Machine-learning estimates, not calculations

According to estimated DFT-HSE06, a Na dopant on a Hf site next to a C interstitial defect (Na_{Hf}–C_{i}) in monoclinic HfO2 (remark: shallow levels aren't counted) has a trap depth Ec − Et (−1/+1) of 2.14 eV.